Au(001) on NaF(001) (rock salt structure) / ML-r²SCAN+rVV10 with HSE06 band edges / electron Schottky barrier 4.86 eV
amorphous ZrO₂–crystalline CuTa interface / ML-DFT (r2SCAN) (remark: a learned potential made the glass; this method failed a lab check) / EWF 3.76 eV
solid solution of bismuth in silver at a temperature of 750 K / ML-DFT (r2SCAN) / free energy change per solute atom on segregation from the bulk to grain boundaries -0.31 eV
BaCu2P3 in P21/c, interstitial Li / ML-DD-RSH-CAM (remark: further charges may be stable) / (+/0) thermodynamic transition level above the valence band edge 0.75 eV
TaNiIr in Pnma / ML-DFT (r2SCAN) / modulus of rigidity (G) 91 GPa
Rb₄Cr₂AuBr₆Cl₅ in P1 / ML-r²SCAN+U+rVV10 / electron effective mass m* 4.1 m_0
LaMg (110) on a BP (110) substrate, coincidence cell 2 / ML-r²SCAN+rVV10 (remark: this method failed a lab check) / ideal work of separation 2.50 J m⁻²
Na₅Al₃F₁₄ in P4/mnc / ML-r²SCAN+rVV10 / predicted band-gap energy 7.66 eV
P-3m1 HfS2(0001) on Pnma CaSc2O4(100), fit 2 / ML-r²SCAN+rVV10 with HSE06 band edges / valence band offset (film relative to the substrate) -0.71 eV
Hf₂Te in Pnma / ML-DFT-PBEsol / resistivity ρ at 300 K 82 μΩ-cm
GeN₂ in Pa3̄, In substitutional on Ge / an ML model of the study of a defect (r²SCAN, against HSE06's band edges) (remark: further charges may be stable) / defect formation energy (DFE) with EF at the center of the band gap, under defect-favoring growth conditions 0.71 eV
In₂O₃ (110) (bixbyite structure)–Ni (111) interface / ML-r²SCAN+rVV10 (remark: this method failed a lab check) / ideal work of separation 1.96 J m⁻²
MgPd (110)/BaTe₃ (001) / ML-r²SCAN+rVV10 with HSE06 band edges (remark: this method failed a lab check) / electron Schottky barrier 0.34 eV
VN (100)/InSb (110) / ML-r²SCAN+rVV10 with HSE06 band edges (remark: this method failed a lab check) / electron Schottky barrier -0.15 eV
PdAl in Pm-3m, Al and Pd on each other's sites, charge: 0 / ML-DFT (r2SCAN) / formation energy of a close antisite pair 2.11 eV
SrTi₀.₅Sn₀.₅O₃/NaNbO₃ on LaAl₀.₅Ga₀.₅O₃(001) / an ML model of a dielectric-dependent hybrid + SOC (remark: this method failed a lab check) / valence band offset (first layer relative to the second layer) -0.15 eV
Ta(110) on BeAl2O4(101) (olivine structure) / ML-r²SCAN+rVV10 with HSE06 band edges / electron Schottky barrier 3.99 eV
Ge₀.₄₃₇₅Si₀.₅₆₂₅/Al₀.₈₇₅In₀.₁₂₅As on Al₀.₆₈₇₅Ga₀.₃₁₂₅P(001) / ML-HSE06 + SOC (remark: this method failed a lab check) / conduction band offset (second layer relative to the first layer) -0.14 eV
La₆Mg₄Si₅Sn₅ (111) in Cmm2 / ML-DFT (r2SCAN) / γ_surf 0.85 J m⁻²
Y₄CuCl₃O₁₇ in P3 / ML-DFT (r2SCAN) / electron effective mass m* 8.2 m_0
amorphous Fe₀.₆₂Co₀.₂La₀.₁₁W₀.₀₇ / ML-DFT (r2SCAN) (remark: a learned potential made the glass) / mass density 8.38 g cm⁻³
Ba₂SrSO₆ in R3̄ / ML-DFT (r2SCAN) / direction-averaged phonon thermal conductivity of the isotopically pure crystal at 300 K from the Boltzmann transport equation with r2SCAN 1.44 W/m-K
BaCoMo₂O₈ in C2/m / ML-r²SCAN+U / heat of formation -2.22 eV per atom
Y₂SmN₃ in P3̄m1 / ML-DD-r²SCANH with spin-orbit coupling (remark: 4f levels left out) / predicted band-gap energy 0.97 eV
LiCoO₂ (0001)/TbN (100) heterojunction / ML-r²SCAN+rVV10 with HSE06 band edges (remark: 4f levels left out) / valence band offset (film relative to the substrate) -2.12 eV
YMg3Zn8 in R3m / ML-DFT (r2SCAN) / predicted band-gap energy 0.00 eV
HgBe₂Se₃ in Cc, Li substitutional on Be / ML-r²SCAN with HSE06 band edges (remark: further charges may be stable) / (0/−) thermodynamic transition level above the valence band edge 0.14 eV
AlGa₂HgSe₅ in I4̄ / ML-r²SCANh / static dielectric constant ε0 11.4
amorphous SiO2/HfO2 with an oxide layer of 75% Ge and 25% Ga / ML-DFT (r2SCAN) (remark: a learned potential made the glass; this method failed a lab check; the HfO2 is largely crystalline) / Vth shift -0.006 V
Mg2TeSe in I-42d, Te vacancy / ML-hybrid DFT (HSE06) (remark: further charges may be stable) / (+/0) thermodynamic transition level above the valence band edge 1.75 eV
Cs in I4/mmm, dilute Ga solute / ML-DFT (r2SCAN) / E_sol relative to the pure solute element 0.66 eV
a-SiO₂/a-HfO₂ interface with Pr–Mg oxide interlayer (cation ratio 75:25) / ML-DFT (r2SCAN) (remark: a learned potential made the glass; this method failed a lab check; the HfO2 is largely crystalline) / Vth shift -0.567 V